Approximate values: calculated results with some random noise added.

In this work, the electron barrier for the VH2–InGaP2(001) interface (remark: this method failed its lab check) at the approximate r²SCAN with HSE06 band edges level is about 0.65 eV.
For reference, the approximate r²SCAN partition energy (inside In0.5Ga0.5P less inside GaAs) for Cu_i at the In0.5Ga0.5P/GaAs(001) heterointerface (areal density 1.56 × 10¹⁴ cm⁻²) is -0.24 eV.
The free energy of segregation to grain boundaries obtained with approximate r²SCAN for Sb in Mo at 400 K is about -1.06 eV.
For vacancy-assisted diffusion of substitutional Mg on Y sites in rhombohedral YOF (R-3m, -4 charge state) (remark: 1 of the search's elastic bands or relaxations gave no result, which could hide a lower path; The guest and the vacancy have formal charges of one sign, so they may repel, and be kept together only by the definition), approximate HSE06 gives the migration barrier (within the (0 0 1) plane) as 2.73 eV.
The approximate r²SCAN migration barrier (within the (0 0 1) plane) for Ru migration by the interstitial mechanism in YOF (R-3m, rhombohedral, charge +2) (remark: r2SCAN's barrier changed by +0.42 eV from the smaller supercell to the larger, so it may not be converged in the cell's size; In r2SCAN the search met a form with two or more host atoms on other elements' sites, 3.0 eV under the path's top; If the spin changes on the way, to 2 unpaired electrons, the barrier in r2SCAN could be as low as 4.18 eV; If the spin changes on the way, to 2 unpaired electrons, the barrier in HSE06 could be as low as 4.18 eV) is about 5.2 eV.
For F migration by the interstitial mechanism in TaN (P-6m2, WC-type) (remark: In r2SCAN a form with the displaced host atom further from the guest, or the host further rearranged, lies up to 1.2 eV below the lowest compact form), the approximate r²SCAN upper bound on the migration barrier (in all three dimensions) is about 5.1 eV.
The predicted shift of the electron barrier for substitutional In on Si site 2 (1 Ti, 2 Ge and 2 Si neighbors) in plane 1 of the amorphous Ti0.33(Si,Ge)0.67/Si0.5Ge0.5 interface (sample 2), using approximate HSE06 (VASP, unrelaxed), is about 0.3 eV.
Applied to Al on Zn's site next to P on Te's site in ZnTe (F-43m), approximate r²SCAN gives the lowest energy found relative to the nearest pair (charge 0, 5.07 Å apart) as 0.4 eV.
Question: For vacancy-assisted diffusion of substitutional Al on Hf sites in monoclinic HfO2 (P21/c, -5 charge state) (remark: The guest and the vacancy have formal charges of one sign, so they may repel, and be kept together only by the definition), what is the top of the highest hop in which the guest moves in approximate HSE06? Answer: 1.44 eV.
The entry for 1L-MoTeSe/1L-HfS2 records the approximate r²SCAN+rVV10 with HSE06 band edges electron barrier from the lower sheet into the upper as about 0.66 eV.
The predicted segregation energy (from the interior of Si0.75Ge0.25) for Mg in place of Ge or Si at the interface of Si0.75Ge0.25 on Si(110) (1.19×10¹⁴ per cm²) (remark: another sort of site lies lower; the alloy is an ordered stand-in), using approximate HSE06, is about 0.00 eV.
The valence offset (film less substrate) obtained with approximate r²SCAN+rVV10 with HSE06 band edges for Sr3SiO(100) (Pnma)/Ba3MgNb2O9(11-20) (P-3m1) is about 4.33 eV.
Here the metastable transition level below conduction band (0/-1) for a pair made of an O substitutional on P and an O substitutional on P (OP–OP) in GaP (gallium phosphide) (remark: the host may rearrange around O_P–O_P(0)) is given by approximate HSE06 as about -0.34 eV.
Question: For As on Si's site next to Pt on Si's site in diamond cubic Si (Fd-3m), what is the lowest energy found relative to the nearest pair (charge -1, 4.52 Å apart) in approximate r²SCAN? Answer: about 0.32 eV.
Approximate HSE06 predicts the migration barrier (along [0 0 1]) for Ar hopping between interstitial positions in rutile TiO2 (P42/mnm, neutral) (remark: In r2SCAN a form with the displaced host atom further from the guest, or the host further rearranged, lies up to 0.3 eV below the lowest compact form) to be about 1.0 eV.
